compound & symmetry & method & m$_{h}$ [m0] \\
\hline
Co(IO3)2·4H2O & P21/c & ML-r²SCAN+rVV10 & 22.0 \\
Ca$_{4}$AsS$_{2}$Cl & #47 & ML-DFT (r2SCAN) & 0.66 \\
ordered Sn$_{0.75}$Ge$_{0.25}$C & #60 & ML-DFT (r2SCAN) & 0.57 \\
Sr3Ca3Ni2O8 & Pm & ML-r²SCAN+U & 2.75 \\
sodium tetrafluoroferrate & #140 & ML-DFT (r2SCAN) & 10.6 \\
Ag3InSe3 & P21/c & ML-r²SCAN+rVV10 & 0.79 \\
Y(TeO$_{3}$)F & #52 & ML-DFT (r2SCAN) & 2.31 \\
MgVO$_{2}$ & #166 & ML-r²SCAN+U & 6.3 \\